| Compound | Method | Remark | Young's modulus [GPa] |
|---|---|---|---|
| amorphous Se79Zn11Sn6Ge4 | ML-r2SCAN+rVV10 | a learned potential made the glass | 17.7 |
| amorphous Al76La24 oxynitride with 47% N | ML-r2SCAN+rVV10 | a learned potential made the glass | 139 |
| amorphous Ge28Te53Se19 | ML-r2SCAN+rVV10 | a learned potential made the glass | 19.1 |
| amorphous Al0.47Hf0.37B0.12La0.04O0.97N0.48 | ML-r2SCAN+rVV10 | a learned potential made the glass | 149 |
| amorphous Co48B31Nb11Fe10 | ML-r²SCAN | a learned potential made the glass; the modulus is about 15% above a fully relaxed glass's | 209 |
| amorphous Si35Y23Ta21Sr21 oxide | ML-r2SCAN+rVV10 | a learned potential made the glass | 78 |
| amorphous La2O3-SiO2-ZrO2-HfO2 (molar ratio 52.7:22.9:19.8:4.6) | ML-r2SCAN+rVV10 | a learned potential made the glass | 86 |
| amorphous Na53S30Sb17 | ML-r2SCAN+rVV10 | a learned potential made the glass | 27.5 |
| amorphous Cr51B27Y22 oxide | ML-r2SCAN+rVV10 | a learned potential made the glass | 56 |
| amorphous Ge37As18S31Te14 | ML-r2SCAN+rVV10 | a learned potential made the glass | 29.3 |
| amorphous Hf0.41Zr0.32La0.27O1.7N0.11 | ML-r2SCAN+rVV10 | a learned potential made the glass | 120 |
| amorphous B2O3-SiO2 (molar ratio 49.3:50.7) | ML-r2SCAN+rVV10 | a learned potential made the glass | 33.2 |